Estimated by a model fitted to DFT

Task: estimate the ML-estimated r2SCAN+rVV10 result for the Nd(0001)/ThNi$_{2}$(0001) interface.
Answer: ideal work of separation 3.19 J m-2

Q: What does ML-estimated r2SCAN+rVV10 give for the VTc(110)/YPt$_{3}$(111) interface?
A: The ideal work of separation is 4.17 J m-2.

Q: What does ML-estimated r2SCAN+rVV10 give for the Pd$_{3}$S(111)/MnPd(110) interface?
A: The ideal work of separation is 2.89 J m-2.

Task: estimate the ML-estimated r2SCAN+rVV10 result for the ScAl$_{3}$(110)/Co$_{2}$MnSn(110) interface.
Answer: ideal work of separation 3.3 J m-2

Task: estimate the ML-estimated r2SCAN+rVV10 result for the hexagonal Co(10$\bar{1}$0)/RuAl(100) interface.
Answer: ideal work of separation 4.41 J m-2

Task: estimate the ML-estimated r2SCAN+rVV10 result for the PdTe(10$\bar{1}$0)/TiO$_{2}$(100) [P4$_{2}$/mnm] interface (remark: this method failed a lab check: work of separation).
Answer: ideal work of separation 0.22 J m-2

Q: What does ML-estimated r2SCAN+rVV10 give for F-43m GaP(111)A on Pnma YCuS2(001)?
A: The ideal work of separation is 0.83 J m-2.

Q: What does ML-estimated r2SCAN+rVV10 give for Pnnm FeAs2(010) on F-43m AlAs(110)?
A: The ideal work of separation is 0.82 J m-2.

Q: What does ML-estimated r2SCAN+rVV10 give for P63/mmc TaS2(0001) on Fm-3m Ir(111)?
A: The ideal work of separation is 1.75 J m-2.

Q: What does ML-estimated r2SCAN+rVV10 give for the NiGe(001)/SrHg(100) interface?
A: The ideal work of separation is 2 J m-2.

Q: What does ML-estimated r2SCAN+rVV10 give for the Pd(111)/Ag$_{2}$F(10$\bar{1}$0) interface?
A: The ideal work of separation is 1.84 J m-2.

Task: estimate the ML-estimated r2SCAN+rVV10 result for the Zr$_{3}$AlN(001)/Ta(110) interface.
Answer: ideal work of separation 3.7 J m-2

Q: What does ML-estimated r2SCAN+rVV10 give for the LaRh$_{2}$(100)/K(111) interface?
A: The ideal work of separation is 0.99 J m-2.

Q: What does ML-estimated r2SCAN+rVV10 give for the CoSn(20$\bar{2}$1)/PbI$_{2}$(0001) interface (remark: this method failed a lab check: work of separation)?
A: The ideal work of separation is 0.28 J m-2.

Q: What does ML-estimated r2SCAN+rVV10 give for the Bi$_{2}$SiO$_{5}$(110)/LaBO$_{3}$(100) interface?
A: The ideal work of separation is 1.01 J m-2.

Q: What does ML-estimated r2SCAN+rVV10 give for the TbHg(110)/NbC(100) interface?
A: The ideal work of separation is 2.18 J m-2.

Task: estimate the ML-estimated r2SCAN+rVV10 result for the Nd(0001)/SiC(100) [F$\bar{4}$3m] interface (remark: this method failed a lab check: work of separation).
Answer: ideal work of separation 4.17 J m-2

Task: estimate the ML-estimated r2SCAN+rVV10 result for the Cu$_{3}$Au(111)/YF$_{3}$(001) (β-YF3 structure) interface (remark: this method failed a lab check: a work of adhesion's change between two substrates).
Answer: ideal work of separation 0.65 J m-2

Task: estimate the ML-estimated r2SCAN+rVV10 result for the TiAl(101)/ReB$_{2}$(11$\bar{2}$0) (rhenium diboride structure) interface (remark: this method has passed no lab check, and failed one on pairs that react).
Answer: ideal work of separation 4.85 J m-2

Task: estimate the ML-estimated r2SCAN+rVV10 result for the TaSi$_{2}$(0001)/NaBiO$_{3}$(0001) interface (remark: this method failed a lab check: work of separation).
Answer: ideal work of separation 4.6 J m-2

Q: What does ML-estimated r2SCAN+rVV10 give for the Ni$_{2}$In$_{3}$(0001)/Bi$_{2}$Te$_{2}$Se(0001) interface (remark: this method failed a lab check: work of separation)?
A: The ideal work of separation is 0.61 J m-2.

Q: What does ML-estimated r2SCAN+rVV10 give for Fm-3m ScSb(100) on Fd-3m Ti2C(100)?
A: The ideal work of separation is 2.44 J m-2.

Task: estimate the ML-estimated r2SCAN+rVV10 result for the Os(0001)/CoSi$_{2}$(111) (fluorite structure) interface (remark: this method has passed no lab check, and failed one on pairs that react).
Answer: ideal work of separation 4.49 J m-2

Q: What does ML-estimated r2SCAN+rVV10 give for the CoSi$_{2}$(111)/NbGe$_{2}$(0001) interface?
A: The ideal work of separation is 2.78 J m-2.

Task: estimate the ML-estimated r2SCAN+rVV10 result for P63mc CdSe(10-10) on P-3m1 HfS2(0001).
Answer: ideal work of separation 0.22 J m-2

Q: What does ML-estimated r2SCAN+rVV10 give for the LaPb$_{3}$(111)/V$_{3}$Sn(111) interface?
A: The ideal work of separation is 2.39 J m-2.

Q: What does ML-estimated r2SCAN+rVV10 give for the Co$_{2}$MnSi(111)/NaYS$_{2}$(0001) interface (remark: this method failed a lab check: work of separation)?
A: The ideal work of separation is 1.04 J m-2.

Task: estimate the ML-estimated r2SCAN+rVV10 result for F-43m NdPdBi(110) on P63mc CdSe(11-20).
Answer: ideal work of separation 1.01 J m-2

Q: What does ML-estimated r2SCAN+rVV10 give for the MgSc$_{2}$S$_{4}$(100)/Si(100) interface?
A: The ideal work of separation is 1.32 J m-2.

Task: estimate the ML-estimated r2SCAN+rVV10 result for the TbMg(100)/CaTiO$_{3}$(010) interface (remark: this method failed a lab check: work of separation).
Answer: ideal work of separation 3.62 J m-2

Q: What does ML-estimated r2SCAN+rVV10 give for the Ni$_{3}$S$_{2}$(01$\bar{1}$2)/Rb$_{2}$Se(111) interface (remark: this method failed a lab check: work of separation)?
A: The ideal work of separation is 0.76 J m-2.

Task: estimate the ML-estimated r2SCAN+rVV10 result for the CdGeAs$_{2}$(110)/SrF$_{2}$(110) interface.
Answer: ideal work of separation 0.55 J m-2